Within ML-r2SCAN, SrRhNiGa2 in Immm is found to have a ħω_p of 3.9 eV.